Surrogate-model predictions for real and hypothetical materials (not calculations):

Calculations on BiScO3/Ba0.5Ca0.5Hf0.25Sn0.75O3 on SrHfO3(001) with an ML model of a dielectric-dependent hybrid + spin-orbit coupling (remark: this method failed a lab check) yield a barrier height for electrons going from BiScO3 to Ba0.5Ca0.5Hf0.25Sn0.75O3 of 0.18 eV.
With an ML model of a dielectric-dependent hybrid + spin-orbit coupling, we obtain for the NaSbO3/La0.5Y0.5Al0.75Lu0.25O3 interface (substrate: CaSnO3(001)) (remark: this method failed a lab check) a barrier height for electrons going from NaSbO3 to La0.5Y0.5Al0.75Lu0.25O3 of 3.95 eV.
Calculations on the SrxPb1−xTiO3 (x = 0.5)/KNbO3 interface (substrate: SrTiO3(001)) with an ML model of a dielectric-dependent hybrid + spin-orbit coupling (remark: this method failed a lab check) yield a barrier height for electrons going from Sr0.5Pb0.5TiO3 to KNbO3 of -0.69 eV.
With an ML model of a dielectric-dependent hybrid + spin-orbit coupling, we obtain for the β-AlGaO3/β-(AlxGa1−x)2O3 (x = 0.75) interface (substrate: β-Al0.25Ga1.75O3(−201)) (remark: this method failed a lab check) a barrier height for electrons going from β-AlGaO3 to β-Al1.5Ga0.5O3 of 0.38 eV.
With an ML model of a dielectric-dependent hybrid + spin-orbit coupling, we obtain for the β-Al1.25In0.5Ga0.25O3/β-Ga2O3 interface (substrate: β-Al0.5In0.25Ga1.25O3(001)) (remark: this method failed a lab check) a barrier height for electrons going from β-Al1.25In0.5Ga0.25O3 to β-Ga2O3 of -0.47 eV.
Calculations on the β-(InxGa1−x)2O3 (x = 0.125)/β-(AlxGa1−x)2O3 (x = 0.375) interface (substrate: β-AlGaO3(010)) with an ML model of a dielectric-dependent hybrid + spin-orbit coupling (remark: this method failed a lab check) yield a barrier height for electrons going from β-In0.25Ga1.75O3 to β-Al0.75Ga1.25O3 of 1.13 eV.
With an ML model of a dielectric-dependent hybrid + spin-orbit coupling, we obtain for the β-Al0.25In0.5Ga1.25O3/β-(AlxIn1−x)2O3 (x = 0.75) interface (substrate: β-Al0.5Ga1.5O3(001)) (remark: this method failed a lab check) a barrier height for electrons going from β-Al0.25In0.5Ga1.25O3 to β-Al1.5In0.5O3 of 1.02 eV.
Calculations on the BaxCa1−xHfO3 (x = 0.5)/BaxSr1−xGeO3 (x = 0.5) interface (substrate: PbSnO3(001)) with an ML model of a dielectric-dependent hybrid + spin-orbit coupling (remark: this method failed a lab check) yield a barrier height for electrons going from Ba0.5Ca0.5HfO3 to Ba0.5Sr0.5GeO3 of -3.73 eV.
With an ML model of a dielectric-dependent hybrid + spin-orbit coupling, we obtain for the CaxPb1−xSnO3 (x = 0.5)/LaScO3 interface (substrate: NaSbO3(001)) (remark: this method failed a lab check) a barrier height for electrons going from Ca0.5Pb0.5SnO3 to LaScO3 of 1.80 eV.
With an ML model of a dielectric-dependent hybrid + spin-orbit coupling, we obtain for the SrxPb1−xHfO3 (x = 0.5)/CaGexTi1−xO3 (x = 0.5) interface (substrate: PbSn0.5Ti0.5O3(001)) (remark: this method failed a lab check) a barrier height for electrons going from Sr0.5Pb0.5HfO3 to CaGe0.5Ti0.5O3 of -0.59 eV.
Calculations on the AgNbO3/KxNa1−xSbO3 (x = 0.5) interface (substrate: SrTiO3(001)) with an ML model of a dielectric-dependent hybrid + spin-orbit coupling (remark: this method failed a lab check) yield a barrier height for electrons going from AgNbO3 to K0.5Na0.5SbO3 of -1.14 eV.
Calculations on the BaxCa1−xTiO3 (x = 0.5)/LaAlO3 interface (substrate: PrScO3(001)) with an ML model of a dielectric-dependent hybrid + spin-orbit coupling (remark: this method failed a lab check) yield a barrier height for electrons going from Ba0.5Ca0.5TiO3 to LaAlO3 of 1.75 eV.
Calculations on β-Al0.25Ga1.75O3/β-Al1.25In0.25Ga0.5O3 on β-Al1.25Ga0.75O3(010) with an ML model of a dielectric-dependent hybrid + spin-orbit coupling (remark: this method failed a lab check) yield a barrier height for electrons going from β-Al0.25Ga1.75O3 to β-Al1.25In0.25Ga0.5O3 of 0.47 eV.
With an ML model of a dielectric-dependent hybrid + spin-orbit coupling, we obtain for the SrSnO3/SrZrxHf1−xO3 (x = 0.75) interface (substrate: Ca0.5Pb0.5HfO3(001)) (remark: this method failed a lab check) a barrier height for electrons going from SrSnO3 to SrZr0.75Hf0.25O3 of 1.86 eV.
Calculations on the CaZrO3/K0.5Ag0.5Nb0.75Sb0.25O3 interface (substrate: LaScO3(001)) with an ML model of a dielectric-dependent hybrid + spin-orbit coupling (remark: this method failed a lab check) yield a barrier height for electrons going from CaZrO3 to K0.5Ag0.5Nb0.75Sb0.25O3 of -2.63 eV.
With an ML model of a dielectric-dependent hybrid + spin-orbit coupling, we obtain for the LaxBi1−xAlO3 (x = 0.5)/KTaO3 interface (substrate: CaTiO3(001)) (remark: this method failed a lab check) a barrier height for electrons going from La0.5Bi0.5AlO3 to KTaO3 of -0.94 eV.